* amorphous SiO2/HfO2 with an oxide layer of 75% Al and 25% Sr: ML-DFT-r2SCAN (remark: a learned potential made the glass; this method failed a lab check; the HfO2 is largely crystalline) ΔVt -0.286 V
* SiO2/HfO2 (amorphous, oxide dipole layer with B/W = 75/25): ML-DFT-r2SCAN (remark: a learned potential made the glass; this method failed a lab check; the HfO2 is largely crystalline) ΔVt -0.197 V
* SiO2/HfO2 (amorphous, oxide dipole layer with Ba/Ga = 50/50): ML-DFT-r2SCAN (remark: a learned potential made the glass; this method failed a lab check; the HfO2 is largely crystalline) ΔVt -0.747 V
* amorphous SiO2/HfO2 with an oxide layer of Pm: ML-DFT-r2SCAN (remark: a learned potential made the glass; this method failed a lab check; the HfO2 is largely crystalline) ΔVt -0.546 V
* SiO2/HfO2 (amorphous, oxide dipole layer with Pb/La = 75/25): ML-DFT-r2SCAN (remark: a learned potential made the glass; this method failed a lab check; the HfO2 is largely crystalline) ΔVt -0.849 V
* SiO2/HfO2 (amorphous, oxide dipole layer with P/Lu = 75/25): ML-DFT-r2SCAN (remark: a learned potential made the glass; this method failed a lab check; the HfO2 is largely crystalline) ΔVt -0.378 V
* SiO2/HfO2 (amorphous, oxide dipole layer with Nd/Sm = 75/25): ML-DFT-r2SCAN (remark: a learned potential made the glass; this method failed a lab check; the HfO2 is largely crystalline) ΔVt -0.562 V
* amorphous SiO2/HfO2 with an oxide layer of Cs, at 10.9×10¹⁴ cations/cm²: ML-DFT-r2SCAN (remark: a learned potential made the glass; this method failed a lab check; the HfO2 is largely crystalline) ΔVt -2.185 V
* SiO2/HfO2 (amorphous, oxide dipole layer with Sr/Y = 50/50): ML-DFT-r2SCAN (remark: a learned potential made the glass; this method failed a lab check; the HfO2 is largely crystalline) ΔVt -0.839 V
* SiO2/HfO2 (amorphous, oxide dipole layer with Ac/Y = 50/50): ML-DFT-r2SCAN (remark: a learned potential made the glass; this method failed a lab check; the HfO2 is largely crystalline) ΔVt -0.518 V
* amorphous SiO2/HfO2 with an oxide layer of Sc, at 10.9×10¹⁴ cations/cm²: ML-DFT-r2SCAN (remark: a learned potential made the glass; this method failed a lab check; the HfO2 is largely crystalline) ΔVt -0.118 V
* SiO2/HfO2 (amorphous, oxide dipole layer with C/La = 75/25): ML-DFT-r2SCAN (remark: a learned potential made the glass; this method failed a lab check; the HfO2 is largely crystalline) ΔVt -0.660 V
* SiO2/HfO2 (amorphous, oxide dipole layer with Lu/Nb = 50/50): ML-DFT-r2SCAN (remark: a learned potential made the glass; this method failed a lab check; the HfO2 is largely crystalline) ΔVt -0.066 V
* SiO2/HfO2 (amorphous, oxide dipole layer with Pb/Ti = 50/50): ML-DFT-r2SCAN (remark: a learned potential made the glass; this method failed a lab check; the HfO2 is largely crystalline) ΔVt -0.487 V
* amorphous SiO2/HfO2 with an oxide layer of 50% Li and 50% Rb: ML-DFT-r2SCAN (remark: a learned potential made the glass; this method failed a lab check; the HfO2 is largely crystalline) ΔVt -1.609 V
* SiO2/HfO2 (amorphous, oxide dipole layer with Na/W = 50/50): ML-DFT-r2SCAN (remark: a learned potential made the glass; this method failed a lab check; the HfO2 is largely crystalline) ΔVt -1.008 V
* SiO2/HfO2 (amorphous, oxide dipole layer with Sm/Dy = 75/25): ML-DFT-r2SCAN (remark: a learned potential made the glass; this method failed a lab check; the HfO2 is largely crystalline) ΔVt -0.474 V
* SiO2/HfO2 (amorphous, oxide dipole layer with Cs/Y = 50/50): ML-DFT-r2SCAN (remark: a learned potential made the glass; this method failed a lab check; the HfO2 is largely crystalline) ΔVt -1.211 V
* SiO2/HfO2 (amorphous, oxide dipole layer with Ca/C = 75/25): ML-DFT-r2SCAN (remark: a learned potential made the glass; this method failed a lab check; the HfO2 is largely crystalline) ΔVt -0.805 V
* SiO2/HfO2 (amorphous, oxide dipole layer with Ce/Ti = 50/50): ML-DFT-r2SCAN (remark: a learned potential made the glass; this method failed a lab check; the HfO2 is largely crystalline) ΔVt -0.388 V
* SiO2/HfO2 (amorphous, oxide dipole layer with Sn/Be = 75/25): ML-DFT-r2SCAN (remark: a learned potential made the glass; this method failed a lab check; the HfO2 is largely crystalline) ΔVt 0.003 V
* amorphous SiO2/HfO2 with an oxide layer of 75% Pa and 25% Sm: ML-DFT-r2SCAN (remark: a learned potential made the glass; this method failed a lab check; the HfO2 is largely crystalline) ΔVt -0.199 V
* SiO2/HfO2 (amorphous, oxide dipole layer with Cs/Ti = 75/25): ML-DFT-r2SCAN (remark: a learned potential made the glass; this method failed a lab check; the HfO2 is largely crystalline) ΔVt -1.722 V
* SiO2/HfO2 (amorphous, oxide dipole layer with Ac/Tm = 50/50): ML-DFT-r2SCAN (remark: a learned potential made the glass; this method failed a lab check; the HfO2 is largely crystalline) ΔVt -0.433 V
* SiO2/HfO2 (amorphous, oxide dipole layer with Tl/Ge = 75/25): ML-DFT-r2SCAN (remark: a learned potential made the glass; this method failed a lab check; the HfO2 is largely crystalline) ΔVt -1.059 V
* SiO2/HfO2 (amorphous, oxide dipole layer with Ho/Mg = 50/50): ML-DFT-r2SCAN (remark: a learned potential made the glass; this method failed a lab check; the HfO2 is largely crystalline) ΔVt -0.343 V
* SiO2/HfO2 (amorphous, oxide dipole layer with V/Y = 50/50): ML-DFT-r2SCAN (remark: a learned potential made the glass; this method failed a lab check; the HfO2 is largely crystalline) ΔVt -0.237 V
* amorphous SiO2/HfO2 with an oxide layer of 75% Sr and 25% Nb: ML-DFT-r2SCAN (remark: a learned potential made the glass; this method failed a lab check; the HfO2 is largely crystalline) ΔVt -0.963 V
* amorphous SiO2/HfO2 with an oxide layer of 50% B and 50% Be: ML-DFT-r2SCAN (remark: a learned potential made the glass; this method failed a lab check; the HfO2 is largely crystalline) ΔVt 0.005 V
* SiO2/HfO2 (amorphous, oxide dipole layer with Nd/Mg = 50/50): ML-DFT-r2SCAN (remark: a learned potential made the glass; this method failed a lab check; the HfO2 is largely crystalline) ΔVt -0.487 V
* SiO2/HfO2 (amorphous, oxide dipole layer with Sc/V = 50/50): ML-DFT-r2SCAN (remark: a learned potential made the glass; this method failed a lab check; the HfO2 is largely crystalline) ΔVt -0.157 V
* amorphous SiO2/HfO2 with an oxide layer of V: ML-DFT-r2SCAN (remark: a learned potential made the glass; this method failed a lab check; the HfO2 is largely crystalline) ΔVt -0.233 V